{"formula": "glassy Al–B–O–N (23.7 at.% Al, 19.4 at.% B, 41.6 at.% O and 15.4 at.% N)", "xc": "ML-r2SCAN+rVV10", "remark": "a learned potential made the glass", "energy of formation from the elements [eV atom⁻¹]": -2.38}
{"formula": "amorphous Al79Ta21 oxide", "xc": "ML-r2SCAN+rVV10", "remark": "a learned potential made the glass", "energy of formation from the elements [eV atom⁻¹]": -3.17}
{"formula": "melt-quenched amorphous NiLaIr (atomic ratio Ni:La:Ir = 78:11:11)", "xc": "ML-DFT (r2SCAN)", "remark": "a learned potential made the glass", "energy of formation from the elements [eV atom⁻¹]": -0.02}
{"formula": "amorphous W23Te56Se21", "xc": "ML-r2SCAN+rVV10", "remark": "a learned potential made the glass", "energy of formation from the elements [eV atom⁻¹]": -0.16}
{"formula": "glassy Zr–Si–Al–Sc–O (13.1 at.% Zr, 9.6 at.% Si, 9.6 at.% Al, 3.2 at.% Sc and 64.5 at.% O)", "xc": "ML-r2SCAN+rVV10", "remark": "a learned potential made the glass", "energy of formation from the elements [eV atom⁻¹]": -3.35}
{"formula": "glassy Hf–Ga–Bi–O (15.5 at.% Hf, 11.1 at.% Ga, 10.3 at.% Bi and 63.1 at.% O)", "xc": "ML-r2SCAN+rVV10", "remark": "a learned potential made the glass", "energy of formation from the elements [eV atom⁻¹]": -2.62}
{"formula": "amorphous Zr43Zn34Si23 oxynitride with 19% N", "xc": "ML-r2SCAN+rVV10", "remark": "a learned potential made the glass", "energy of formation from the elements [eV atom⁻¹]": -2.59}
{"formula": "glassy Zn23.2In14.3Ga7.1O55.4", "xc": "ML-r2SCAN+rVV10", "remark": "a learned potential made the glass", "energy of formation from the elements [eV atom⁻¹]": -1.70}
{"formula": "glassy YH (atomic ratio Y:H = 69:31, ρ = 1.827 g/cm³)", "xc": "ML-r2SCAN+rVV10", "remark": "a learned potential made the glass", "energy of formation from the elements [eV atom⁻¹]": -0.36}
{"formula": "amorphous Nb49Ti32Fe19 oxide", "xc": "ML-r2SCAN+rVV10", "remark": "a learned potential made the glass", "energy of formation from the elements [eV atom⁻¹]": -2.88}
{"formula": "amorphous Sb37Ag6Ga45Se12", "xc": "ML-r2SCAN+rVV10", "remark": "a learned potential made the glass", "energy of formation from the elements [eV atom⁻¹]": -0.02}
{"formula": "amorphous Ca47Si36Nb17 oxynitride with 30% N", "xc": "ML-r2SCAN+rVV10", "remark": "a learned potential made the glass", "energy of formation from the elements [eV atom⁻¹]": -2.60}
{"formula": "glassy SiBC:H (58 at.% Si, 16 at.% B, 13 at.% C and 13 at.% H, ρ = 2.615 g/cm³)", "xc": "ML-r2SCAN+rVV10", "remark": "a learned potential made the glass", "energy of formation from the elements [eV atom⁻¹]": 0.26}
{"formula": "amorphous Ti40N35Ga15Nb10 oxide", "xc": "ML-r2SCAN+rVV10", "remark": "a learned potential made the glass", "energy of formation from the elements [eV atom⁻¹]": -2.45}
{"formula": "amorphous Si67P24Al9 oxide", "xc": "ML-r2SCAN+rVV10", "remark": "a learned potential made the glass", "energy of formation from the elements [eV atom⁻¹]": -2.81}
{"formula": "amorphous Ge52Te28Se20", "xc": "ML-r2SCAN+rVV10", "remark": "a learned potential made the glass", "energy of formation from the elements [eV atom⁻¹]": 0.01}
{"formula": "amorphous W39B49Ni12", "xc": "ML-DFT (r2SCAN)", "remark": "a learned potential made the glass", "energy of formation from the elements [eV atom⁻¹]": -0.01}
{"formula": "glassy Sn–Zn–Ga–O (23 at.% Sn, 8.9 at.% Zn, 5.2 at.% Ga and 62.8 at.% O)", "xc": "ML-r2SCAN+rVV10", "remark": "a learned potential made the glass", "energy of formation from the elements [eV atom⁻¹]": -1.75}
{"formula": "glassy InTiSeS (atomic ratio In:Ti:Se:S = 14:13:5:68)", "xc": "ML-r2SCAN+rVV10", "remark": "a learned potential made the glass", "energy of formation from the elements [eV atom⁻¹]": -0.61}
{"formula": "glassy SiC:H (5 at.% Si, 38 at.% C and 57 at.% H, ρ = 2.372 g/cm³)", "xc": "ML-r2SCAN+rVV10", "remark": "a learned potential made the glass", "energy of formation from the elements [eV atom⁻¹]": 0.08}
{"formula": "amorphous La81Ca19 oxide", "xc": "ML-r2SCAN+rVV10", "remark": "a learned potential made the glass", "energy of formation from the elements [eV atom⁻¹]": -3.53}
{"formula": "glassy Si–P–Zr–Sr–O (15.8 at.% Si, 8.9 at.% P, 5.3 at.% Zr, 3 at.% Sr and 67.2 at.% O)", "xc": "ML-r2SCAN+rVV10", "remark": "a learned potential made the glass", "energy of formation from the elements [eV atom⁻¹]": -2.96}
{"formula": "glassy SbSeS (atomic ratio Sb:Se:S = 12:54:34)", "xc": "ML-r2SCAN+rVV10", "remark": "a learned potential made the glass", "energy of formation from the elements [eV atom⁻¹]": 0.05}
{"formula": "glassy NaN (atomic ratio Na:N = 76:24, ρ = 2.123 g/cm³)", "xc": "ML-r2SCAN+rVV10", "remark": "a learned potential made the glass", "energy of formation from the elements [eV atom⁻¹]": -0.19}